* H17C7SN2O6 (Cmcm, orthorhombic): ML-hybrid DFT (HSE06) refractive index 1.59
* ReBr2 (R3m): ML-r2SCAN+rVV10 and r2SCAN largest shear d 5 pC/N